Rough figures, taken from calculations and perturbed at random

We ran approximate HSE06 on the first-neighbour pair formed by Al substituting for Hf and Al on the Hf sublattice in monoclinic HfO2 [P21/c] (remark: the host may rearrange around Al_Hf–Al_Hf(+2); a lower state of Al_Hf–Al_Hf(+2) may be missing; the host may rearrange around Al_Hf(+1)) and found that its energy gain upon Al_Hf(+1) + Al_Hf(+1) → Al_Hf–Al_Hf(+2) is 2.26 eV. We ran approximate HSE06 on an oxygen interstitial beside substitutional boron on the silicon sublattice in 4H-SiC (remark: B_Si–O_i can rearrange into a lower defect) and found that its binding energy at E_F = the conduction band's bottom is -0.53 eV.